| compound | symmetry | method | elastic constant C13 [GPa] |
|---|---|---|---|
| Gd₄CBi₂ | I4/mmm | ML-r2SCAN+rVV10 | 32 |
| Ho₄Ge₆B₆Se₄I₄O₂₇ | R3m | ML-r²SCAN | 39 |
| PdYTe₅ | P4/mmm | ML-r²SCAN | 34 |
| Dy₆SbO₁₂ | R3̄ | ML-r²SCAN | 111 |
| CoTaSi₃ | Cmcm | ML-r²SCAN | 133 |
| CaSrAg2P2 | P-3m1 | ML-r2SCAN+rVV10 | 30 |
| Rb3TaPoSe3 | R3m | ML-r2SCAN+rVV10 | 10 |
| La2RhCu | P21/m | ML-r²SCAN | 51 |
| Ca4Ti3Ni4Pd2O17 | R3 | ML-r2SCAN+U | 106 |
| Rh₅Ag₂B₄ | Fmmm | ML-r²SCAN | 138 |
| LaZr2TaO8 | C2/m | ML-r²SCAN | 111 |
| Hf4MoC5 | R-3m | ML-r²SCAN | 143 |
| Sc₅Ge₄Ho | P4/mmm | ML-r²SCAN | 45 |
| Ca3AuPt2 | P21/m | ML-r²SCAN | 45 |
| Au₂PtPdBa₈ | P2/m | ML-r²SCAN | 15 |
| Mn₅V₃ | Cmmm | ML-r²SCAN | 38 |
| YNbS5 | P21/m | ML-r2SCAN+rVV10 | 23 |
| TlCa₅Rb₄Cl₁₅ | P2₁/c | ML-r2SCAN+rVV10 | 18 |
| Ba3Ni4P2 | C2/m | ML-r²SCAN | 42 |
| Sc₃Ir₄Mg | P4/mmm | ML-r²SCAN | 120 |
| RuNiMg₂As₂ | Ibam | ML-r²SCAN | 75 |
| Al₃Ag₂Y₂ | C2/m | ML-r²SCAN | 50 |
| NiNb₂ZrSb₂C₂ | P3̄m1 | ML-r²SCAN | 102 |
| Al₄Ga₄Sr₅ | I4/m | ML-r²SCAN | 23 |